Estimates, from a fitted model

# ML-estimated lowest direct gap [eV]
RbGaRe2N2Cl12 2.72
Sb0.5Hf0.19N0.81O1.5 4.22
K2PdC1.9N0.1 2.55
Zr3GaBi5O15 3.83
Al4GeO4 3.16
PbO0.75S0.25 2.08
Ga1.99Tl0.03Se2.97 2.26
GaClO 5.70